# Estimates from a network trained on simulations for materials that may not exist

When YMnCoSi2 [I-4m2] is calculated with ML-r2SCAN, the elastic stiffness constant C12 is 71 GPa.
When Co4Rh5 [I4/mmm] is calculated with ML-r2SCAN, the elastic stiffness constant C12 is 100 GPa.